Estimates for ideal, clean interfaces

formula & functional & remark & work of separation W_sep [J/m^2] \\
\hline
Ni₃Se₂ (01-12) (R32)/ZnSnAs₂ (110) (I-42d) stack & surrogate r²SCAN+rVV10 & this method failed a lab check: work of separation & 1.26 \\
Pm-3m PrHg(110) on Pmmn Cu3Sn(100) & surrogate r²SCAN+rVV10 & - & 2.01 \\
Pm-3n Mo3Si(110) on Pm-3m MgAu(110) & surrogate r²SCAN+rVV10 & - & 2.85 \\
V (110)/LaInO₃ (010) (orthorhombic perovskite structure) interface & surrogate r²SCAN+rVV10 & this method failed a lab check: a work of adhesion's change between two substrates & 3.91 \\
Co₂Si (101) (Pnma)/SrO₂ (001) (I4/mmm) stack & surrogate r²SCAN+rVV10 & this method failed a lab check: work of separation & 3.02 \\
Al (001)/Mo₂C (101) (ζ-Fe2N structure) interface & surrogate r²SCAN+rVV10 & this method has passed no lab check, and failed one on pairs that react & 3.74 \\
Na₄OI₂ (001) (I4/mmm)/TaON (100) (P2₁/c) stack & surrogate r²SCAN+rVV10 & - & 0.33 \\
Re (0001)/YTaO₄ (010) (M′-fergusonite structure) interface & surrogate r²SCAN+rVV10 & this method failed a lab check: a work of adhesion's change between two substrates & 0.83 \\
Imma BaPbO3(110) on R3m ZrCl2(0001) & surrogate r²SCAN+rVV10 & - & 0.25 \\
Er (0001) (P6₃/mmc)/ZrO₂ (111) (Fm-3m) stack & surrogate r²SCAN+rVV10 & this method failed a lab check: work of separation & 2.32 \\
Cu (001)/TiC (001) (rock salt structure) interface & surrogate r²SCAN+rVV10 & this method has passed no lab check, and failed one on pairs that react & 2.43 \\
Hf (0001) (P6₃/mmc)/LiNbO₃ (11-20) (R3c) stack & surrogate r²SCAN+rVV10 & this method failed a lab check: work of separation & 3.07 \\
Cd (0001) (P6₃/mmc)/ZrMo₂O₈ (20-1) (C2/c) stack & surrogate r²SCAN+rVV10 & this method failed a lab check: work of separation & 0.51 \\
Co (110) (Fm-3m)/TiGa₃ (101) (I4/mmm) stack & surrogate r²SCAN+rVV10 & - & 4.19 \\
C2/m CuAl(001) on C2/m Ni3Sn4(001) & surrogate r²SCAN+rVV10 & - & 2.94 \\
I41/amd MoB(001) on Pmn21 Te2SO7(010) & surrogate r²SCAN+rVV10 & this method failed a lab check: work of separation & 0.67 \\
GaP (111)A (F-43m)/Ga₂Te₅ (100) (I4/m) stack & surrogate r²SCAN+rVV10 & - & 1.04 \\
Pb (100) (Fm-3m)/AlF₃ (01-12) (R-3c) stack & surrogate r²SCAN+rVV10 & this method failed a lab check: work of separation & 0.25 \\
Ta₂AlC (0001) (P6₃/mmc)/MnF₂ (100) (P4₂/mnm) stack & surrogate r²SCAN+rVV10 & this method failed a lab check: work of separation & 2.19 \\
LaGaO₃ (100) (Pnma)/La₂Hf₂O₇ (110) (Fd-3m) stack & surrogate r²SCAN+rVV10 & - & 0.98 \\
TaP (103) (I4₁md)/TeO₂ (110) (P4₁2₁2) stack & surrogate r²SCAN+rVV10 & this method failed a lab check: work of separation & 1.05 \\
Fe (110)/ZrSi (210) (FeB structure) interface & surrogate r²SCAN+rVV10 & this method has passed no lab check, and failed one on pairs that react & 3.66 \\
ScGe (111) (Cmcm)/TiW (110) (Fd-3m) [bcc (110)] stack & surrogate r²SCAN+rVV10 & - & 3.56 \\
SrPd₂ (110) (Fd-3m)/RuSb₂ (110) (Pnnm) stack & surrogate r²SCAN+rVV10 & this method failed a lab check: work of separation & 2.15 \\
R-3m PdCoO2(0001) on Fd-3m ZrW2(111) & surrogate r²SCAN+rVV10 & - & 6.28 \\
SrPd₂ (100) (Fd-3m)/AgBr (100) (Fm-3m) stack & surrogate r²SCAN+rVV10 & this method failed a lab check: work of separation & 1.71 \\
P63/mmc Ti(10-10) on I41/amd Sn(101) & surrogate r²SCAN+rVV10 & - & 3.23 \\
Al3Sc(111) on NaCl(110) (rock salt structure) & surrogate r²SCAN+rVV10 & this method failed a lab check: a work of adhesion's change between two substrates & 0.44 \\
Co (0001)/TaSi₂ (0001) (C40 structure) interface & surrogate r²SCAN+rVV10 & this method has passed no lab check, and failed one on pairs that react & 4.45 \\
Pb (001)/YB₆ (111) (calcium hexaboride structure) interface & surrogate r²SCAN+rVV10 & this method has passed no lab check, and failed one on pairs that react & 0.71 \\
DyH₂ (111) (Fm-3m)/ScCl₃ (0001) (R-3) stack & surrogate r²SCAN+rVV10 & this method failed a lab check: work of separation & 0.47 \\
PaAs (100) (Fm-3m)/Ni₃Se₂ (10-11) (R32) stack & surrogate r²SCAN+rVV10 & - & 2.07 \\